formula, space group, functional, remark, predicted energy band gap [eV]
SrLaAlTiO6, Pmmm, ML-HSE06, -, 4.24
Na5AtBr4, C2/m, ML-HSE06, -, 3.89
K2ZrO3, Cmcm, ML-HSEsol, -, 5.37
thulium indium bismuth telluride (Tm2InBiTe6), P-1, ML-HSE06+D3, 4f levels left out, 1.16
Al5HfO2N5, P63mc, ML-GW (G0W0 from r²SCAN), -, 4.31
calcium silver plutonium chloride (CaAg2PuCl8), P2/m, ML-HSE06, -, 0.97
SrZr2Hg2 intermetallic, P4/nmm, ML-HSE06, -, 0.00
SnNbO3(PO4), Pc, ML-HSE06, -, 4.51